Approximate values from a learned model (not first-principles results)

Fe2O3(01-12)/tetragonal HfO2(101) by ML-r2SCAN+rVV10 (remark: this method failed a lab check) => ideal work of separation (W_sep) 2.0 J/m²
C2/c BiVO4(110) on Fm-3m TaN(100) by ML-r2SCAN+rVV10 (remark: this method failed a lab check) => ideal work of separation (W_sep) 1.6 J/m²
Na(100)/Lu2O3(100) by ML-r2SCAN+rVV10 (remark: this method failed a lab check) => ideal work of separation (W_sep) 1.2 J/m²
AlAs(110)/LaNbO4(010) by ML-r2SCAN+rVV10 (remark: this method failed a lab check) => ideal work of separation (W_sep) 0.9 J/m²
Ba3Nb2O8(01-12)/MoSi2(001) by ML-r2SCAN+rVV10 (remark: this method failed a lab check) => ideal work of separation (W_sep) 1.1 J/m²
In(101)/GeAsSe(001) by ML-r2SCAN+rVV10 (remark: this method failed a lab check) => ideal work of separation (W_sep) 0.4 J/m²
K2O(111)/cubic ZnS(111)A by ML-r2SCAN+rVV10 (remark: this method failed a lab check) => ideal work of separation (W_sep) 0.9 J/m²
CoF2(101)/BaAl2Te4(100) by ML-r2SCAN+rVV10 (remark: this method failed a lab check) => ideal work of separation (W_sep) 0.6 J/m²
ZnWO4(110)/CuGaTe2(110) by ML-r2SCAN+rVV10 (remark: this method failed a lab check) => ideal work of separation (W_sep) 0.5 J/m²
Nb(110)/Li3Sb(110), lattice match 2 by ML-r2SCAN+rVV10 (remark: this method failed a lab check) => ideal work of separation (W_sep) 1.9 J/m²
PdCu3(100)/PbS(100) by ML-r2SCAN+rVV10 (remark: this method failed a lab check) => ideal work of separation (W_sep) 1.5 J/m²
Gd3BiO3(100)/ZnPtF6(11-20) by ML-r2SCAN+rVV10 (remark: this method failed a lab check) => ideal work of separation (W_sep) 3.4 J/m²